## monolayer WSSe (Se side down) on a Cu₃Au(111) electrode
ML-r2SCAN+rVV10 with HSE06 band edges results
remark: this method failed a lab check
E_c − E_F at the interface: 0.91 eV